# Values estimated by a neural network for known or invented materials

At the ML-r²SCAN level, a (110)-oriented AuBe5-type UPt$_5$ surface shows a work function of 4.72 eV. At the ML-r²SCAN+rVV10 level, a (051)-oriented IrBa$_2$ surface (space group No. 71) shows a work function of 2.30 eV.